Approximate values: calculated results with some random noise added.

Here the (+/0) level relative to the valence band maximum for S on C's site next to interstitial C in C (Fd-3m) (remark: the host may rearrange around S_C–C_i(0)) is given by approximate HSE06 hybrid DFT as about 0.14 eV.
Approximate r2SCAN meta-GGA | the vacancy–vacancy complex (Va_O–Va_O) in monoclinic zirconia (P2₁/c, monoclinic) | (2+/+) level relative to the valence band maximum | 2.8 eV
Within the approximate r2SCAN meta-GGA approximation, the (0/-) level relative to the valence band maximum for the F–Zr complex (F_O–Zr_Y) in cubic yttrium oxide (Ia3̄, cubic) takes the value 4.8 eV.
For reference, the approximate HSE06 hybrid DFT (-/2-) level relative to the valence band maximum for the O–vacancy complex (O_N–Va_B) in h-boron nitride is about 3.7 eV.
For the (2+/+) level relative to the valence band maximum for the B–F complex (B_Mg–F_O) in periclase (magnesium oxide) (remark: B_Mg–F_O can rearrange into a lower defect), the approximate PBE0 value is about 5.48 eV.
The approximate HSE06 hybrid DFT prediction for the (0/-) level relative to the valence band maximum of the Al–H complex (Al_Ti–Hᵢ) in rutile titanium dioxide (P4₂/mnm, tetragonal) (remark: sensitive to the host's soft mode) is about 3.76 eV.
For the (3+/2+) level relative to the valence band maximum for the F–vacancy complex (F_O–Va_O) in hafnium oxide (Pca2₁, orthorhombic), the approximate r2SCAN meta-GGA value is about 3.0 eV.
When the F–vacancy complex (F_O–Va_Al) in alpha-alumina (remark: F_O–v_Al(+3) can rearrange into a lower defect; the host may rearrange around F_O–v_Al(+3); the host may rearrange around F_O–v_Al(+2)) is treated with approximate PBE0, the (3+/2+) level relative to the valence band maximum is about -0.07 eV.
The (2-/3-) level relative to the valence band maximum for the In–Ti complex (In_Hf–Ti_Hf) in m-hafnium oxide, according to approximate PBE0, is about 6.0 eV.
With approximate PBE0, the (0/-) level relative to the valence band maximum for the Mg–N complex (Mg_Hf–N_O) in HZO (Pc, monoclinic, ordered mixed crystal) (remark: the host may rearrange around Mg_Hf–N_O(0)) is 3.1 eV.
System: Al on Mg's site next to Ga on Mg's site in MgO (Fm-3m); functional: approximate PBE0; (2+/0) level relative to the valence band maximum: 5.73 eV.
Turning to the Hf–vacancy complex (Hf_Y–Va_O) in cubic yttrium oxide (Ia3̄, cubic), the approximate r2SCAN meta-GGA (-/2-) level relative to the valence band maximum amounts to 4.47 eV.
